Approximate values from a learned model for known or invented materials (not simulated directly).

[ML-r²SCAN] Sr₄CuSn₈ (space group Pmm2, #25), (010) slab: surface energy γ = 0.59 J/m^2
[ML-r²SCAN] Mg9Zr6Ir2Pb9 (space group C2/m): estimated band-gap energy = 0.00 eV
[ML-HSE06] magnesium sulphide (space group Fm-3m, #225), Sb replacing S (remark: further charges may be stable): trap level Et − Ev (1+/0) = 1.29 eV
[ML-r²SCAN with HSE06 band edges] lithium orthoantimonate (space group P2/c, #13), Cl replacing O, in the growth that favours it most (remark: further charges may be stable): midgap formation energy = 1.40 eV
[ML-r²SCAN with HSE06 band edges] interface between HfAl₃ and 4H-SiC (000-1) (remark: this method failed a lab check): n-type Schottky barrier = 2.29 eV
[ML-HSE06] Al(SH)Se (space group Cm, #8): estimated band-gap energy = 3.44 eV
[ML-r²SCAN+rVV10] Na₄Hf₅O₁₂ (space group P-3m1, #164), (0001) slab: IP = 4.72 eV
[ML-r²SCAN] Zn₄CuAg₄Pd₂Au₄ (space group Cc, #9): shear modulus G = 30.9 GPa
[ML-r²SCAN] ZrTaGa4 (space group I-4m2), (213) surface: workfunction = 4.24 eV
[ML-r²SCAN+U] PMW (space group C2/m, #12): hole effective mass mh* = 1.23 mₑ
[ML-r²SCAN] Zn₄Ga₅Al₃O₁₆ (space group Pmma, #51): incompressibility = 198 GPa
[ML-r²SCAN] Li2BeSiO4 (space group C2221), (150) surface, from the bulk band edges: IP = 7.08 eV